A fitted model's guesses for possibly hypothetical materials (not first-principles results).

[ML-r²SCAN] As in Pd at 450 K: free energy of grain boundary segregation = -0.69 eV
[ML-r2SCAN+rVV10 with HSE06 band edges] I-42d CuAlTe2(110) on Pnma YCuS2(001), fit 3: valence-band offset (CuAlTe2 minus YCuS2) = 1.26 eV
[ML-r2SCAN+rVV10] Cu(001)/Mn5Si3-type Ti5Si3(10−10) stack (remark: this method failed a lab check): work of separation = 3.50 J/m²
[ML-r2SCAN with HSE06 band edges] NiP on GaP(001) (remark: this method failed a lab check): n-type Schottky barrier height = 1.29 eV
[ML-r2SCAN+rVV10] ZnTiO3 [Pna21], (010) surface: E_vac − E_VBM = 7.11 eV
[ML-r2SCAN+rVV10] WRe3ON7H4 [Pmc21, #26]: predicted band gap = 0.15 eV
[ML-r²SCAN] Ag3Y electrode on amorphous Al2O3 (remark: a learned potential made the glass): W_sep (unrelaxed) = 1.86 J/m²
[ML-r2SCAN+rVV10] MnZnTe2 [R-3m, #166] (remark: without LO-TO splitting): top zone-centre optical mode = 177 cm^-1
[ML-r2SCAN+rVV10] MnPt(110)/La2Hf2O7(110) junction (remark: this method failed a lab check): work of separation = 1.04 J/m²
[ML-HSE06+D3] K2CaSnF6 [Pc, #7]: formation enthalpy = -3.12 eV/atom
[ML-HSE] Ag2Al2Se3Te [C2/m], Te vacancy (remark: further charges may be stable): acceptor ionization energy (0/-) = 1.30 eV
[ML-DFT-LDA] MoCrCo2(2 0 1) [P4/mmm, #123]: surface energy γ = 3.30 J/m²